Machine-learning estimates, not calculations

Task: estimate the ML-r²SCAN+rVV10 result for P63/mmc La(0001) on P-6m2 TaN(11-20).
Answer: interface separation energy 3.04 J m⁻²

Q: What does ML-r²SCAN+rVV10 give for Im-3m V(111) on Cmcm CrB(010)?
A: The interface separation energy is 5.59 J m⁻².

Q: What does ML-r²SCAN+rVV10 give for MgGeP2(100) deposited on SrTiO3(100)?
A: The interface separation energy is 0.81 J m⁻².

Task: estimate the ML-r²SCAN+rVV10 result for TaIr3(111) deposited on TiAl(101).
Answer: interface separation energy 5.53 J m⁻²

Task: estimate the ML-r²SCAN+rVV10 result for P-6m2 MoP(10-10) on I-42d CdSnP2(110) (remark: this method failed a lab check: work of separation).
Answer: interface separation energy 1.19 J m⁻²

Q: What does ML-r²SCAN+rVV10 give for MoSi2(110) deposited on CdO(100) (remark: this method failed a lab check: work of separation)?
A: The interface separation energy is 1.59 J m⁻².

Task: estimate the ML-r²SCAN+rVV10 result for ScB2(10-11) deposited on FeAl6(100).
Answer: interface separation energy 2.76 J m⁻²

Q: What does ML-r²SCAN+rVV10 give for hexagonal BN(0001) deposited on K2SO4(100)?
A: The interface separation energy is 0.23 J m⁻².